* ScGe/N-terminated diamond (110) contact: ML-r2SCAN with HSE06 band edges (remark: this method failed a lab check) electron barrier 2.70 eV
* Bi14MoO24 in P1: ML-r2SCAN0 predicted band gap 4.74 eV
* LaSbS3 in No. 11: ML-r2SCAN+rVV10 mean electron effective mass 0.53 m_e
* InScO3 in No. 62: ML-r²SCAN (remark: without LO-TO splitting) highest zone-center phonon frequency 661 cm-1
* ZnBeSi2As4 in No. 82: ML-HSE06 predicted band gap 1.72 eV
* SnNiCuMnTe4 in No. 225: ML-HSE06 with spin-orbit coupling predicted band gap 0.00 eV
* BaTaF7 in Pa-3, S on F's site: ML-r2SCAN with HSE06 band edges (remark: further charges may be stable) transition level above valence band (+1/0) 3.81 eV
* monolayer PtTe2 on CoSi2(111): ML-r2SCAN+rVV10 with HSE06 band edges (remark: this method failed a lab check) electron barrier 0.87 eV